Surrogate-model predictions

When an orthorhombic ScAlN2(010) [wurtzite (10-10)]/cubic Rb2O(110) junction is calculated with ML-r²SCAN+rVV10, the interfacial work of separation is 1.73 J/m2.
We ran ML-r²SCAN+rVV10 on an orthorhombic CrB(010)/bcc Nb(110) junction and found that its interfacial work of separation is 5.08 J/m2.
When a brownmillerite-type Ca2Al2O5(010)/antifluorite Na2Te(110) junction is calculated with ML-r²SCAN+rVV10, the interfacial work of separation is 1.12 J/m2.
When a cubic LaCd(111)/orthorhombic ScSi(001) junction is calculated with ML-r²SCAN+rVV10, the interfacial work of separation is 1.88 J/m2.